Approximate values from a learned model for materials that may not exist.

- tetragonal GeO2(100)/tetragonal CuInSe2(110) stack: ML-r2SCAN+rVV10 (remark: this method failed a lab check) work of separation 0.4 J/m²
- Pm-3m YAg(100) on F-43m ScAuSn(110): ML-r2SCAN+rVV10 (remark: this method failed a lab check) work of separation 2.5 J/m²
- cubic RhSi(100)/orthorhombic InS(010) stack: ML-r2SCAN+rVV10 (remark: this method failed a lab check) work of separation 1.4 J/m²
- orthorhombic SrSnO3(010)/rhombohedral Ba2NF(10-14) stack: ML-r2SCAN+rVV10 (remark: this method failed a lab check) work of separation 3.2 J/m²
- zircon-type HfSiO4(100)/tetragonal Bi2O2Se(103) stack: ML-r2SCAN+rVV10 (remark: this method failed a lab check) work of separation 1.0 J/m²
- Pnma CaZrO3(100) on Immm Ti3B4(001): ML-r2SCAN+rVV10 (remark: this method failed a lab check) work of separation 2.1 J/m²
- R-3c CaCO3(10-14) on P-3m1 CaMg2Bi2(01-11), fit 2: ML-r2SCAN+rVV10 (remark: this method failed a lab check) work of separation 0.6 J/m²
- fcc Pt(111)/antifluorite Na2Te(111) stack: ML-r2SCAN+rVV10 (remark: this method failed a lab check) work of separation 1.1 J/m²
- P6/mmm YSi2(11-20) on R-3m MoSi2(01-12): ML-r2SCAN+rVV10 (remark: this method failed a lab check) work of separation 2.2 J/m²
- P4/nmm NaMgAs(001) on Pnma SnSe(100): ML-r2SCAN+rVV10 (remark: this method failed a lab check) work of separation 0.5 J/m²
- hexagonal Nb3S4(10-10)/1T-PtTe2(0001) stack: ML-r2SCAN+rVV10 (remark: this method failed a lab check) work of separation 0.9 J/m²
- orthorhombic La4O4Se3(100)/rock-salt SrPo(100) stack: ML-r2SCAN+rVV10 (remark: this method failed a lab check) work of separation 0.6 J/m²
- cubic HoTe(100)/hexagonal Mo2GaC(10-10) stack: ML-r2SCAN+rVV10 (remark: this method failed a lab check) work of separation 1.3 J/m²
- cubic RuAl(110)/cubic GaAs(100) stack, lattice match 2: ML-r2SCAN+rVV10 (remark: this method failed a lab check) work of separation 2.7 J/m²
- cubic MgAu(110)/cubic Sc2O3(110) stack: ML-r2SCAN+rVV10 (remark: this method failed a lab check) work of separation 1.1 J/m²
- sulvanite-type Cu3VSe4(110)/cubic HfO2(110) stack: ML-r2SCAN+rVV10 (remark: this method failed a lab check) work of separation 1.0 J/m²
- P63/mmc La(0001) on C2/c Nb2O5(100): ML-r2SCAN+rVV10 (remark: this method failed a lab check) work of separation 3.1 J/m²
- cubic AgBr(100)/cubic ScAs(100) stack: ML-r2SCAN+rVV10 (remark: this method failed a lab check) work of separation 1.0 J/m²
- monoclinic La2Si2O7(011)/kesterite Cu2ZnSnS4(100) stack: ML-r2SCAN+rVV10 (remark: this method failed a lab check) work of separation 0.5 J/m²
- Im-3m Mo(111) on P-3m1 Tm2O3(0001), fit 2: ML-r2SCAN+rVV10 (remark: this method failed a lab check) work of separation 1.5 J/m²
- rock-salt TbN(100)/cubic LaS(100) stack: ML-r2SCAN+rVV10 (remark: this method failed a lab check) work of separation 1.0 J/m²
- tetragonal TiAl3(001)/α-SrBr2(110) stack: ML-r2SCAN+rVV10 (remark: this method failed a lab check) work of separation 0.6 J/m²
- β′-NbRu(101)/L12 Ni3Si(110) stack: ML-r2SCAN+rVV10 (remark: this method failed a lab check) work of separation 4.8 J/m²
- C49 ZrSi2(010)/tetragonal CuAu(110) stack: ML-r2SCAN+rVV10 (remark: this method failed a lab check) work of separation 3.0 J/m²
- cubic PbSe(100)/monoclinic CaGa4O7(20-1) stack: ML-r2SCAN+rVV10 (remark: this method failed a lab check) work of separation 0.9 J/m²
- orthorhombic antiperovskite Ba3GeO(010)/orthorhombic MgGeN2(010) stack: ML-r2SCAN+rVV10 (remark: this method failed a lab check) work of separation 1.5 J/m²
- tetragonal TaMoN(001)/cubic GeTe(100) stack: ML-r2SCAN+rVV10 (remark: this method failed a lab check) work of separation 1.1 J/m²
- Pm-3m YZn(111) on Cmm2 V2MoO8(010): ML-r2SCAN+rVV10 (remark: this method failed a lab check) work of separation 4.5 J/m²
- tetragonal ZrO2(001)/tetragonal ZnSiAs2(100) stack: ML-r2SCAN+rVV10 (remark: this method failed a lab check) work of separation 0.6 J/m²
- hexagonal Mg(0001)/trigonal La2O2S(0001) stack: ML-r2SCAN+rVV10 (remark: this method failed a lab check) work of separation 0.7 J/m²
- orthorhombic SiSe2(100)/tetragonal CuGaSe2(101) stack: ML-r2SCAN+rVV10 (remark: this method failed a lab check) work of separation 0.1 J/m²
- I4/mmm Ba2HfS4(001) on Fm-3m ThP(100): ML-r2SCAN+rVV10 (remark: this method failed a lab check) work of separation 0.9 J/m²